Approximate values: calculated results with some random noise added.

With the approximate DFT-HSE06 functional, the metastable (−1/−2) defect level above the top of the valence band for a pair made of a titanium-on-gallium substitution and the gallium vacancy in β-gallia works out to 1.3 eV.
Result for a vacancy of Si next to interstitial H in HfSiO4 (I41/amd), approximate DFT-r2SCAN level, metastable (−1/−2) defect level above the top of the valence band: 1.72 eV.
Estimated metastable (+4/+3) defect level above the top of the valence band for C on N's site next to Ga on Al's site in wurtzite AlN (P63mc) (approximate DFT-r2SCAN): -0.5 eV.
Approximate PBE0 predicts the metastable (0/−1) defect level above the top of the valence band for interstitial hydrogen in alpha-quartz silicon(IV) oxide to be about 4.75 eV.
For a pair made of a chlorine-on-selenium substitution and the selenium vacancy in zinc-blende ZnSe (F-43m) (remark: the host may rearrange around Cl_Se–v_Se(+1); the host may rearrange around Cl_Se–v_Se(0)), the approximate DFT-r2SCAN metastable (+1/0) defect level above the top of the valence band is about 1.2 eV.
When a pair made of a carbon-on-oxygen substitution and a zirconium-on-hafnium substitution in o-hafnium dioxide (Pca21) is treated with approximate DFT-r2SCAN, the metastable (0/−1) defect level above the top of the valence band is 2.0 eV.
In this work, the metastable (+3/+2) defect level above the top of the valence band for a pair made of a carbon-on-nitrogen substitution and a scandium-on-gallium substitution in wurtzite gallium mononitride (P63mc) at the approximate DFT-r2SCAN level is about -0.61 eV.
Note that the approximate DFT-HSE06 metastable (+2/+1) defect level above the top of the valence band for a pair made of an arsenic-on-germanium substitution and an antimony-on-germanium substitution in rutile germanium oxide is about 3.6 eV.
Checked the approximate DFT-HSE06 metastable (−3/−4) defect level above the top of the valence band for a pair made of a boron-on-silicon substitution and a phosphorus-on-silicon substitution in sinoite (disilicon dinitride oxide) (remark: some electrons of B_Si–P_Si(-4) may be the host's own; B_Si–P_Si(-4) may not be converged; the host may rearrange around B_Si–P_Si(-4)) and got about 6.36 eV.
Method: approximate DFT-r2SCAN; property: metastable (+1/0) defect level above the top of the valence band; structure: a pair made of a germanium-on-aluminum substitution and an yttrium-on-aluminum substitution in α-aluminium oxide (R-3c); value: 4.9 eV.
What does approximate DFT-HSE06 give for the metastable (+2/+1) defect level above the top of the valence band of a pair made of a tin-on-gallium substitution and the gallium vacancy in β-gallia (remark: Sn_Ga–v_Ga(+2) can rearrange into a lower defect; the host may rearrange around Sn_Ga–v_Ga(+2); Sn_Ga–v_Ga can rearrange into a lower defect)? about 1.54 eV.
